Estimated by a model fitted to DFT

## Hf0.5Zr0.5O2 in hafnia's polar orthorhombic form, with Hf and Zr in alternate (001) planes, Co_i-H_i pair
ML-HSE06 results
reaction energy gain for Co_i(+2) + H_i(+1) → Co_i–H_i(+3): -0.27 eV

## rutile SnO2, 1NN complex of the Sc_Sn substitutional defect with an empty Sn lattice site
ML-estimated HSE06 results
binding energy (positive if they attract) (Sc_Sn(-1) + v_Sn(-2) → Sc_Sn–v_Sn(-3)): 0.1 eV

## ceria (CeO2) (space group Fm-3m), Ti_Ce substitution beside magnesium substituting for cerium
ML-predicted HSE06 results
charge-neutral pair binding energy: 0.73 eV

## zinc-blende AlAs, Mg on Al's site next to interstitial Cl
ML-estimated HSE06 results
pair binding energy (Mg_Al(-1) + Cl_i(+1) → Mg_Al–Cl_i(0)): 0.79 eV

## A-type La2O3, Ca atom occupying a La site next to a missing O atom
ML-estimated HSE06 results
binding energy of the neutral pair: 3.76 eV

## wurtzite AlN, substitutional Fe on the Al site directly beside the H_i defect
surrogate HSE06 results
binding energy, neutral complex from neutral partners: 2.35 eV

## polar orthorhombic HfO2, extra, interstitial Be atom beside a C atom occupying an O site
ML-HSE06 results
binding energy (positive if they attract) (C_O(0) + Be_i(+2) → C_O–Be_i(+2)): 1.09 eV

## diamond-cubic Ge (space group Fd-3m), Ru_Ge-N_i pair
surrogate HSE06 results
energy gain upon Ru_Ge(0) + N_i(0) → Ru_Ge–N_i(0): 1.22 eV

## silicon, complex of a Zn atom occupying a Si site and a K interstitial
ML-estimated HSE06 results
binding energy (Fermi level at the conduction band's bottom): 1.08 eV

## c-BAs, interstitial Fe next to interstitial O
ML-HSE06 results
binding energy of the +1 complex: 0.52 eV

## β-Si3N4, substitutional carbon on the nitrogen sublattice paired with strontium in place of one silicon atom
ML-HSE06 results
defect-pair binding energy for C_N(+1) + Sr_Si(+2) → C_N–Sr_Si(+3): 2.13 eV

## SiGe, ordered as zinc blende (the real alloy is random), complex of an As_Si substitution and interstitial potassium
surrogate HSE06 results
binding energy of the 0 complex: 0.13 eV

## diamond, nearest-neighbor pair of sulfur on the carbon site and substitutional gallium on the carbon sublattice
estimated HSE06 results
stabilization energy of the pair in Ga_C(-1) + S_C(+2) → Ga_C–S_C(+1): 2.71 eV

## wurtzite ZnO, Al at a Zn site paired with a Ba_Zn substitution
estimated HSE06 results
binding energy when E_F lies at the valence band's top: 0.14 eV

## alpha-quartz SiO2 (space group P3221), complex of As at an O site and Ga on the Si site
ML-HSE06 results
fixed-charge binding energy for As_O(+3) + Ga_Si(+1) → As_O–Ga_Si(+4): 5.39 eV

## zinc-blende GaSb, complex of N on the Sb site and substitutional Re on the Ga sublattice
ML-HSE06 results
binding energy (positive if they attract) (N_Sb(0) + Re_Ga(+1) → N_Sb–Re_Ga(+1)): 0.23 eV

## β-Ga2O3, Cd_Ga-Mo_Ga complex
estimated HSE06 results
pair binding energy at total charge -1: 0.06 eV

## CuAu-I ordered InGaAs2 (space group P-4m2), Al on Ga's site next to interstitial In, an ordered alloy
ML-estimated HSE06 results
binding energy (positive if they attract) (Al_Ga(0) + In_i(+1) → Al_Ga–In_i(+1)): 0.17 eV

## 2H-WS2 (space group P63/mmc), nearest-neighbor pair of a Be_i interstitial and a Nb atom occupying a W site
estimated HSE06 results
binding energy, neutral complex from neutral partners: 1.59 eV

## α-Al2O3, Cu at an interstitial site with a single C interstitial as its nearest neighbour
ML-estimated HSE06 results
energy released by the reaction C_i(+1) + Cu_i(+1) → C_i–Cu_i(+2): 0.29 eV

## monoclinic ZrO2, B on Zr's site next to Nb on Zr's site
ML-estimated HSE06 results
binding energy for E_F pinned at the conduction band's bottom: -0.05 eV

## tetragonal SrTiO3, 1NN complex of a single Na atom replacing Sr with Zn substituting for Sr
surrogate HSE06 results
binding energy (positive if they attract) (between neutral defects): 0.12 eV

## wurtzite GaN, interstitial Cu next to substitutional Ta on the Ga site
surrogate HSE06 results
reaction energy gain for Ta_Ga(0) + Cu_i(+1) + e⁻ → Ta_Ga–Cu_i(0): 1.22 eV

## beta-SiC, substitutional S on the C site directly beside Mg at a site normally held by Si
ML-predicted HSE06 results
neutral complex dissociation energy: 5.35 eV